Surrogate-model predictions

Ag2SO4(011) (Fddd)/KZnF3(110) (Pm-3m); surrogate r²SCAN+rVV10; work per unit area to separate the interface into two free surfaces 0.75 J/m²
LaSe(100) (Fm-3m)/ScGe2(010) (Cmcm); surrogate r²SCAN+rVV10; work per unit area to separate the interface into two free surfaces 1.84 J/m²
YB4(100) (P4/mbm)/SnF4(001) (I4/mmm); surrogate r²SCAN+rVV10 (remark: this method failed a lab check: work of separation); work per unit area to separate the interface into two free surfaces 2.13 J/m²
CoSi(111) (P213)/TaNi2(112) (I4/mmm); surrogate r²SCAN+rVV10; work per unit area to separate the interface into two free surfaces 4.66 J/m²
PtTe(0001) (R-3m)/Th(111) (Fm-3m); surrogate r²SCAN+rVV10; work per unit area to separate the interface into two free surfaces 1.93 J/m²
Pm-3m TiRe(100) on I4/mmm SrGa4(103); surrogate r²SCAN+rVV10; work per unit area to separate the interface into two free surfaces 3.29 J/m²
R-3m SrSn2As2(0001) on R-3m Ge4As2Te7(0001); surrogate r²SCAN+rVV10 (remark: this method failed a lab check: work of separation); work per unit area to separate the interface into two free surfaces 0.45 J/m²
NbP(103) (I41md)/TaP(001) (I41md); surrogate r²SCAN+rVV10; work per unit area to separate the interface into two free surfaces 4.26 J/m²